Estimated by a model fitted to DFT

1. P6/mmm FeSn(0001) on Fd-3m TiW(111) [bcc (111)]: ML-r2SCAN+rVV10 W_sep 4.13 J/m^2
2. ZnSiN2(010) [Pna21]/MnS(100) [Fm-3m]: ML-r2SCAN+rVV10 W_sep 1.93 J/m^2
3. Pnma Pt2Ge3(100) on P42/mnm SnO2(100): ML-r2SCAN+rVV10 (remark: this method failed a lab check: work of separation) W_sep 1.36 J/m^2
4. 4H SiC(11-20)/InTaO4(010) [P2/c]: ML-r2SCAN+rVV10 W_sep 3.24 J/m^2
5. LuMg(100) [Pm-3m]/CaCN2(11-20) [R-3m]: ML-r2SCAN+rVV10 (remark: this method failed a lab check: work of separation) W_sep 1.05 J/m^2
6. Ti(0001) [P63/mmc]/YB2(10-11) [P6/mmm]: ML-r2SCAN+rVV10 W_sep 3.56 J/m^2
7. PdSb2(111) [Pa-3]/Ti3O(0001) [P-31c]: ML-r2SCAN+rVV10 W_sep 3.39 J/m^2
8. Rh(100) [Fm-3m]/Cu3TaS4(110) [P-43m]: ML-r2SCAN+rVV10 (remark: this method failed a lab check: work of separation) W_sep 1.97 J/m^2
9. TaS2(0001) [P63/mmc]/WC(10-10) [P-6m2]: ML-r2SCAN+rVV10 W_sep 0.62 J/m^2
10. Pm-3m YPd3(100) on Fm-3m Co2FeAl(111): ML-r2SCAN+rVV10 W_sep 3.29 J/m^2
11. Bi(0001) [R-3m]/Ti(0001) [P63/mmc]: ML-r2SCAN+rVV10 W_sep 1.78 J/m^2
12. Cu3Au(110) [Pm-3m]/ScAlO3(001) [Pnma]: ML-r2SCAN+rVV10 (remark: this method failed a lab check: work of separation) W_sep 1.42 J/m^2